Surrogate-model predictions

With estimated r²SCAN+rVV10, we obtain for Nb21S8(110) on top of Hf3Al3C5(0001) a work of separation of 3.49 J/m².